Estimates for ideal, clean interfaces

crystal, functional, remark, work of separation [J m⁻²]
P63/mmc Ru(10-10) on P63/mmc Os(10-11), ML-estimated r2SCAN+rVV10, -, 6.23
CuI (112̄0) [P6₃mc] with a HfO₂ (110) [Pca2₁] overlayer, ML-estimated r2SCAN+rVV10, -, 0.61
Y₃TaO₇ (110) [C222₁] with a Li₃P (101̄0) [P6₃/mmc] overlayer, ML-estimated r2SCAN+rVV10, -, 1
I4/mmm VNi3(112) on F-43m CdSe(111)A, ML-estimated r2SCAN+rVV10, this method failed a lab check: work of separation, 1.75